Predictions of a model fitted to DFT (not first-principles results)

Ca5AgO6 (space group C2/m) by ML-r2SCAN → enthalpy of formation -2.67 eV atom⁻¹